| Crystal | Symmetry | Case | Method | Remark | Result |
|---|---|---|---|---|---|
| IrAg3 on amorphous Al2O3 with 7 O/nm² between them | - | - | ML-DFT (r2SCAN) | a learned potential made the glass | unrelaxed work of separation 2.25 J/m² |
| monoclinic Mg2U3Se3Cl4F3 | P2_1/c | - | ML-r²SCAN+U and PBEsol+U | - | static dielectric constant 14.3 |
| monoclinic FePdS | P2_1/m | - | ML-DFT (r2SCAN) | - | phonon-limited resistivity at 300 K 68 μΩ cm |
| In2AsP(001)–Zr2Ga interface | - | - | ML-r²SCAN with HSE06 band edges | this method failed a lab check | electron barrier -0.09 eV |
| tetragonal ZnCdSi2As4 | I-4 | - | ML-r²SCAN+rVV10 | - | hole mass 0.37 m_e |
| YGa6 on GaN(000-1) | - | - | ML-r²SCAN with HSE06 band edges | this method failed a lab check | electron barrier 0.73 eV |
| K2Sn2Se5 | C2/c | (110) surface | ML-r²SCAN+rVV10 | - | ionization energy 5.18 eV |
| orthorhombic MnSn2SbO8 | Cmmm | - | ML-hybrid DFT (HSE06) | - | estimated band gap 2.52 eV |
| tetragonal AsCrTiO6 | P4_2nm | - | ML-r²SCAN+U | - | estimated band gap 1.89 eV |
| interface between CuZn(110) and PbO(001) | - | - | ML-r²SCAN+rVV10 with HSE06 band edges | - | electron barrier 1.03 eV |
| BeS(110) with a HgCdTe2(100) [zincblende (110)] overlayer | - | - | ML-r²SCAN+rVV10 with HSE06 band edges | - | valence offset (film less substrate) 1.68 eV |
| amorphous Ge0.38Te0.19Se0.43 | - | - | ML-r²SCAN+rVV10 | a learned potential made the glass | density 4.70 g/cm³ |